Estimates, from a fitted model

# ML-estimated band gap [eV]; ML-estimated bulk modulus [GPa]
C2/m Sr2CrSb0.5P0.5O6 = 2.82 150
Hg7Cs19H19Se19N4O4 = 1.81 16.1
Pd2Mn3O8 = 0.87 146
Y2SrS4 = 3.04 68
monoclinic Cu2Sn0.7Si0.3S3 (Cc) = 1.28 75
CN0.5O0.5 = 4.19 7.1
BeYbNaP2 = 1.10 59
Ga1.7Y0.3S3 = 3.06 47.9